Learned estimates of DFT results for materials that may not exist:

Co₅Ru₅C₆ (F222) / ML-r²SCAN (remark: without LO-TO splitting) / highest optical phonon frequency at Γ: 744 1/cm
benitoite-type KCaP₃O₉ / ML-r²SCAN (remark: without LO-TO splitting) / highest optical phonon frequency at Γ: 1318 1/cm
Ba₃Sr₂Sb₁₀F₆₀ (R3̄m) / ML-r2SCAN+rVV10 (remark: without LO-TO splitting) / highest optical phonon frequency at Γ: 702 1/cm
Sr₆Li(CN₂)₂N₃ (P2₁2₁2) / ML-r²SCAN (remark: without LO-TO splitting) / highest optical phonon frequency at Γ: 2215 1/cm
alpha-LaB₃O₆ / ML-r²SCAN (remark: without LO-TO splitting) / highest optical phonon frequency at Γ: 1431 1/cm
AuSiH₆ (P1̄) / ML-r2SCAN+rVV10 (remark: without LO-TO splitting) / highest optical phonon frequency at Γ: 2698 1/cm
Zn₂In₂O₅ (C2/m) / ML-HSE (remark: without LO-TO splitting) / highest optical phonon frequency at Γ: 635 1/cm
BiYSe3 (R3m) / ML-r2SCAN+rVV10 (remark: without LO-TO splitting) / highest optical phonon frequency at Γ: 207 1/cm
Cs₂AgErI₆ (P3̄m1) / ML-r2SCAN+rVV10 (remark: without LO-TO splitting) / highest optical phonon frequency at Γ: 155 1/cm
Cu₂CdSnSe₂S₂ (C2) / ML-r²SCAN (remark: without LO-TO splitting) / highest optical phonon frequency at Γ: 317 1/cm
NiGa₂O₄ (I4₁/amd) / ML-r2SCAN+U (remark: without LO-TO splitting) / highest optical phonon frequency at Γ: 712 1/cm
ZrCd₈Te₄Se₆ (Pnnm) / ML-r2SCAN+rVV10 (remark: without LO-TO splitting) / highest optical phonon frequency at Γ: 230 1/cm
MnLaAlSe₄ (I4̄) / ML-r2SCAN+rVV10 (remark: without LO-TO splitting) / highest optical phonon frequency at Γ: 362 1/cm
Na2ThBr6 (R-3) / ML-r2SCAN+rVV10 (remark: without LO-TO splitting) / highest optical phonon frequency at Γ: 205 1/cm
WRhSn (F4̄3m) / ML-r²SCAN (remark: without LO-TO splitting) / highest optical phonon frequency at Γ: 215 1/cm
BaYAgTe₂O (Cmcm) / ML-r2SCAN+rVV10 (remark: without LO-TO splitting) / highest optical phonon frequency at Γ: 398 1/cm
Ra₇Ir₄O₁₉ (P1̄) / ML-r²SCAN (remark: without LO-TO splitting) / highest optical phonon frequency at Γ: 770 1/cm
SnP₂O₇ (P1̄) / ML-r²SCAN (remark: without LO-TO splitting) / highest optical phonon frequency at Γ: 1265 1/cm
Ac2Hf2O7 (Fd-3m) / ML-r²SCAN (remark: without LO-TO splitting) / highest optical phonon frequency at Γ: 742 1/cm
KBaZn₄InWO₉ (P2₁/c) / ML-r²SCAN (remark: without LO-TO splitting) / highest optical phonon frequency at Γ: 799 1/cm
Cu₃Nb₂O₈ (P1̄) / ML-r2SCAN+U (remark: without LO-TO splitting) / highest optical phonon frequency at Γ: 829 1/cm
NbAsO₅ (C2/c) / ML-r²SCAN (remark: without LO-TO splitting) / highest optical phonon frequency at Γ: 977 1/cm
Li₂AsHO₂ (P3̄m1) / ML-r²SCAN (remark: without LO-TO splitting) / highest optical phonon frequency at Γ: 2289 1/cm
Al₁₆C₈TeS₇ (I4̄) / ML-r²SCAN (remark: without LO-TO splitting) / highest optical phonon frequency at Γ: 749 1/cm